Throughout this document, values are a machine-learned model's estimates of what the named functional would produce, not calculations or measurements. Some random noise has been added.

Estimated best-site segregation energy for an interface between alpha-FeSi2 and silicon (001) containing ruthenium at an interstitial site (remark: an idealized interface) (surrogate r2SCAN meta-GGA): -2.8 eV.
Based on surrogate r2SCAN meta-GGA, the energy of segregation (dopant at the optimal interface site minus dopant in the semiconductor) for gold on SiGe (001) with the Bi_Si substitutional defect at the interface (remark: an idealized interface) is estimated at about -1.10 eV.
System: the aluminum interstitial in the interfacial region of osmium/silicon (110) (remark: an idealized interface); functional: surrogate r2SCAN meta-GGA; segregation energy: -2.4 eV.
The surrogate r2SCAN meta-GGA functional places the segregation energy (negative when the best interface site is more stable than a site inside the semiconductor) for germanium at a site normally held by Si at the junction of TiIr (relaxed from COD 1523519) and silicon (001) (remark: an idealized interface) at -0.2 eV.
Estimated best-site segregation energy (interface minus semiconductor interior) for one iron atom in an interstitial position in the interfacial region of chromium/silicon (001) (remark: an idealized interface) (surrogate r2SCAN meta-GGA): -2.2 eV.
System: interstitial platinum at the junction of PdGa (relaxed from COD 8103055) and silicon (111) (remark: an idealized interface); functional: surrogate r2SCAN meta-GGA; interface segregation energy (referenced to the dopant inside the semiconductor, negative if the best interface site attracts it): -1.49 eV.
For reference, the surrogate r2SCAN meta-GGA segregation energy per atom (most stable interface position minus a position inside the semiconductor) for Gd3Si5 on germanium (111) with the manganese interstitial at the interface (remark: an idealized interface) is -3.5 eV.
In the surrogate r2SCAN meta-GGA description of the vanadium/silicon (110) heterointerface hosting the Zr_i defect (remark: an idealized interface), the dopant segregation energy is -3.27 eV.
The surrogate r2SCAN meta-GGA data give the dopant segregation energy (positive if the dopant prefers the semiconductor interior to every interface site) for an interface between HfNi2Si2 and silicon (111) containing tin occupying one Si site (remark: an idealized interface) as about 0.1 eV.
The surrogate r2SCAN meta-GGA data give the segregation energy (energy change on moving the dopant from inside the semiconductor to its most stable interface site) for a single boron interstitial placed at the YZn (relaxed from COD 1541248)-on-silicon (110) interface (remark: an idealized interface) as -3.7 eV.
For the interface segregation energy (lowest-energy interface site minus semiconductor bulk site) of boron occupying one Ge site at the plane of contact between Nb3Au2 and germanium (111) (remark: an idealized interface), surrogate r2SCAN meta-GGA yields -0.7 eV.
For a single vanadium interstitial in the interfacial region of NbCr2/silicon (111) (remark: an idealized interface), we find the surrogate r2SCAN meta-GGA interface segregation energy to be about -2.8 eV.
The surrogate r2SCAN meta-GGA result for the segregation energy (best interface site versus semiconductor bulk, negative values favour pile-up) of substitutional aluminum on the Ge site at the plane of contact between thallium and germanium (110) (remark: an idealized interface) is 0.00 eV.
Surrogate r2SCAN meta-GGA predicts the segregation energy (energy change on moving the dopant from inside the semiconductor to its most stable interface site) for an interstitial zirconium atom at the silicon (111) face beneath a layer of Ta3Sn (relaxed from COD 4123983) (remark: an idealized interface) to be -2.7 eV.
Turning to oxygen at an interstitial site sitting between the BaGe6 (relaxed from COD 4341768) film and the silicon (001) surface (remark: an idealized interface), the surrogate r2SCAN meta-GGA dopant segregation energy (positive if the dopant prefers the semiconductor interior to every interface site) amounts to -0.28 eV.
Surrogate r2SCAN meta-GGA predicts the interface segregation energy (lowest-energy interface site minus semiconductor bulk site) for the Li_i defect at the hafnium disilicide/SiGe (001) interface (remark: an idealized interface) to be -0.8 eV.
